Machine-learning estimates, not calculations

The Ag_Al-Sc_Al associate in AlN (aluminium nitride) was studied in ML-estimated HSE, where its association energy for Ag_Al[2-] + Sc_Al[0] → (Ag_Al–Sc_Al)[2-] (positive means attraction) equals 0.11 eV.
Within ML-estimated HSE, F on P's site next to interstitial Na in zinc-blende InP (F-43m) is found to have an association energy for F_P[0] + Na_i[+] → (F_P–Na_i)[+] (positive means attraction) of 0.51 eV.
Within estimated HSE, Zr on Si's site next to interstitial Mn in diamond cubic Si (Fd-3m) is found to have an association energy for Zr_Si[0] + Mn_i[2+] → (Zr_Si–Mn_i)[2+] (positive means attraction) of 0.47 eV.
The N_O-Mn_i associate in monoclinic hafnium(IV) oxide (P2_1/c) was studied in ML-predicted HSE, where its association energy for N_O[+] + Mn_i[3+] → (N_O–Mn_i)[4+] (positive means attraction) equals 1.39 eV.
Within ML-HSE, the Ba_W-Si_W associate in 2H-tungsten(IV) sulfide (P6_3/mmc) is found to have an association energy for Ba_W[-] + Si_W[-] → (Ba_W–Si_W)[2-] (positive means attraction) of 1.08 eV.
Within ML-predicted HSE, the Mg_C-Sb_C associate in cubic diamond (carbon) is found to have an association energy for p-type limit, EF = Ev (positive means attraction) of 3.01 eV.
Within surrogate HSE, a pair made of a Ga-on-Zr substitution and vanadium in an interstitial position in zircon-type ZrSiO4 is found to have an association energy for Ga_Zr[-] + vanadium_i[2+] → (Ga_Zr–vanadium_i)[+] (positive means attraction) of 1.73 eV.
Within ML-estimated HSE, the Na_Si-P_Si associate in low quartz (silicon(IV) oxide) is found to have an association energy for neutral pair from neutral constituents (positive means attraction) of 6.48 eV.
Within ML-HSE, the Si_Ga-Sr_Ga associate in GaN (gallium mononitride) is found to have an association energy for neutral pair from neutral constituents (positive means attraction) of 3.25 eV.
Se on O's site next to a vacancy of O in monoclinic ZrO2 (P21/c) was studied in estimated HSE, where its association energy for Se_O[0] + V_O[2+] → (Se_O–V_O)[2+] (positive means attraction) equals 1.04 eV.
Within ML-HSE, the S_N-Zn_Si associate in beta-trisilicon tetranitride (P6_3/m) is found to have an association energy for n-type limit, EF = Ec (positive means attraction) of -0.69 eV.
Within surrogate HSE, Al on Ge's site next to Li on Ge's site in alpha-quartz GeO2 (P3121) is found to have an association energy for Al_Ge[-] + Li_Ge[2-] → (Al_Ge–Li_Ge)[3-] (positive means attraction) of -0.78 eV.
Hf on Mg's site next to Nb on Mg's site in MgO (Fm-3m) was studied in surrogate HSE, where its association energy for Hf_Mg[0] + Nb_Mg[0] + e⁻ → (Hf_Mg–Nb_Mg)[-] (positive means attraction) equals 0.98 eV.
Within ML-predicted HSE, the Re_B-Sc_B associate in zinc-blende boron nitride is found to have an association energy for Re_B[-] + Sc_B[0] + e⁻ → (Re_B–Sc_B)[2-] (positive means attraction) of 0.7 eV.
The Hf_Ti-Fe_i associate in rutile titanium(IV) oxide was studied in ML-predicted HSE, where its association energy for neutral pair from neutral constituents (positive means attraction) equals 0.01 eV.
Within surrogate HSE, the Li_i-Li_i associate in 4H-carborundum is found to have an association energy for Li_i[+] + Li_i[+] → (Li_i–Li_i)[2+] (positive means attraction) of -0.1 eV.
Sr on Hf's site next to interstitial C in HfZrO4 (Pc) (an ordered alloy) was studied in ML-predicted HSE, where its association energy for Sr_Hf[-] + C_i[4+] → (Sr_Hf–C_i)[3+] (positive means attraction) equals 1.21 eV.
The F_O-Re_Al associate in alpha-aluminum(III) oxide (R-3c) was studied in ML-estimated HSE, where its association energy for neutral pair from neutral constituents (positive means attraction) equals 2.43 eV.
Within estimated HSE, Y on Zn's site next to interstitial Na in InGaZnO4 (P2/m) (an ordered alloy) is found to have an association energy for neutral pair from neutral constituents (positive means attraction) of -0.27 eV.
Within estimated HSE, the V_Ga-Mn_i associate in GaAs (gallium monoarsenide) is found to have an association energy for V_Ga[2-] + Mn_i[+] → (V_Ga–Mn_i)[-] (positive means attraction) of 2.34 eV.
Within ML-HSE, Ti on Mo's site next to Zr on Mo's site in 2H-MoS2 (P63/mmc) is found to have an association energy for Ti_Mo[-] + Zr_Mo[2-] → (Ti_Mo–Zr_Mo)[3-] (positive means attraction) of -0.74 eV.
Within surrogate HSE, the N_O-Nb_Si associate in HfSiO4 (hafnium(IV) silicate) (I4_1/amd) is found to have an association energy for N_O[-] + Nb_Si[+] → (N_O–Nb_Si)[0] (positive means attraction) of 1.08 eV.